Task: estimate the ML-r²SCAN+rVV10 with HSE06 band edges result for N on As's site in Ba2GeAs2 (space group P21/c) (in the growth that favours it most) (remark: further charges may be stable).
Answer: ΔE_f(q = +1) with the Fermi energy at the VBM 1.8 eV

Task: estimate the ML-r²SCAN with HSE06 band edges result for tellurium substituting for selenium (Te_Se) in Ag2PSe3 (space group P2_12_12_1) (in the growth regime where the defect forms most readily) (remark: further charges may be stable).
Answer: ΔE_f(q = +1) with the Fermi energy at the VBM 0.4 eV